Surrogate-model predictions

We ran ML-r2SCAN+rVV10 on a Ta(110) [Im3̄m]/Cu₃TaS₄(110) [P4̄3m] junction (remark: this method failed a lab check: work of separation) and found that its separation work is 2.47 J/m2.

We ran ML-r2SCAN+rVV10 on a Nb₅N₆(101̄2) [P6₃/mcm]/Ag₂ZnSiO₄(010) [Pc] junction (remark: this method failed a lab check: work of separation) and found that its separation work is 2.11 J/m2.

We ran ML-r2SCAN+rVV10 on a NiTe₂(0001) [P3̄m1]/MgAl₂C₂(0001) [P3̄m1] junction (remark: this method failed a lab check: work of separation) and found that its separation work is 0.79 J/m2.

We ran ML-r2SCAN+rVV10 on a KCuO₂(110) [Cmcm]/BaPbO₃(110) [Imma] junction and found that its separation work is 0.64 J/m2.